crystal; space group; functional; remark; highest phonon wavenumber at q = 0 (without LO–TO splitting) [cm⁻¹]
NaGaSe₂; I4̄2d, No. 122; ML-r2SCAN+rVV10; without LO-TO splitting; 262